Machine-learning estimates for known or invented materials.

SrAtBr (C2/m) by ML-r2SCAN+rVV10 → effective mass (holes) 1.27 m_e
high-temperature Ru2Ge3, Ru self-interstitial (Ru_i) by ML-DD-RSH-CAM (remark: further charges may be stable) → ε(0/+1) − Ev 0.29 eV
non-crystalline In0.74Ge0.26O1.63 by ML-r2SCAN+rVV10 (remark: a learned potential made the glass) → per-atom formation energy -1.78 eV/atom
YPdBN (P4/nmm) by ML-r²SCAN → formation energy from the elements -1.20 eV/atom
orthorhombic SrRuO3(101) with an orthorhombic SrSn(010) overlayer by ML-r2SCAN+rVV10 (remark: this method failed a lab check) → ideal work of separation 2.70 J/m^2
non-crystalline 49HfO<sub>2</sub>-34BaO-14SiO<sub>2</sub>-3ZrO<sub>2</sub> (mol%) by ML-r2SCAN+rVV10 (remark: a learned potential made the glass) → dens. 6.66 g/cm³
non-crystalline Te0.63Mg0.37O1.63 by ML-r2SCAN+rVV10 (remark: a learned potential made the glass) → per-atom formation energy -1.66 eV/atom
non-crystalline silicon aluminum calcium oxynitride (Al/(Si+Al+Ca) = 0.39, Ca/(Si+Al+Ca) = 0.18, N/(N+O) = 0.5) by ML-r2SCAN+rVV10 (remark: a learned potential made the glass) → dens. 2.95 g/cm³